Formula	Symmetry	Theory	Absorption threshold for vertical transitions at α = 1 μm⁻¹ [eV]
Sr2BiGaS5	Cmc21	ML-r2SCAN shifted to the HSE06 gap with spin–orbit coupling	2.31
SrEu(CN2)Br2	Cm	ML-r2SCAN shifted to the HSE06 gap	3.38
triclinic KCdBr4	P-1	ML-r2SCAN+U+rVV10 shifted to the HSE06 gap	3.01
C8H10O8V2Mn	P21/c	ML-r2SCAN+rVV10 shifted to the HSE06 gap	3.27